Crystal, Theory, Remark, Schottky barrier height for electrons [eV]
TaPd3/ZnS (110) interface, ML-r2SCAN with HSE06 band edges, this method failed a lab check, 1.4
ScAl3/ZnO (000-1) interface, ML-r2SCAN with HSE06 band edges, this method failed a lab check, -0.1
ScNiGa2 on Ge(001), ML-r2SCAN with HSE06 band edges, this method failed a lab check, 0.3
YPt2/AlGaAs2 (001) interface, ML-r2SCAN with HSE06 band edges, this method failed a lab check, 0.7
LaZn/InGaAs2 (001) interface, ML-r2SCAN with HSE06 band edges, this method failed a lab check, -0.4
"TiNi3/Si (111) interface, with P segregated at the interface", ML-r2SCAN with HSE06 band edges, this method failed a lab check, 0.5
Re on 6H-SiC(000-1), ML-r2SCAN with HSE06 band edges, this method failed a lab check, 1.0
MoRh3/β-Ga2O3 (100) interface, ML-r2SCAN with HSE06 band edges, this method failed a lab check, 0.6
"PdTe/Si (110) interface, with Hf segregated at the interface", ML-r2SCAN with HSE06 band edges, this method failed a lab check, 0.5
CuAl2/α-Ga2O3 (0001) interface, ML-r2SCAN with HSE06 band edges, this method failed a lab check, -0.2
Mo/GaN (000-1) interface, ML-r2SCAN with HSE06 band edges, this method failed a lab check, 1.1
Mo2B/6H-SiC (000-1) interface, ML-r2SCAN with HSE06 band edges, this method failed a lab check, 1.2
LaSn3/BeTe (001) interface, ML-r2SCAN with HSE06 band edges, this method failed a lab check, 1.5
Pt2Sn3/diamond (110) interface, ML-r2SCAN with HSE06 band edges, this method failed a lab check, 4.1
MoRh3/AlN (0001) interface, ML-r2SCAN with HSE06 band edges, this method failed a lab check, 3.3
TiNiGa on Cd2SeTe(001), ML-r2SCAN with HSE06 band edges, this method failed a lab check, 0.0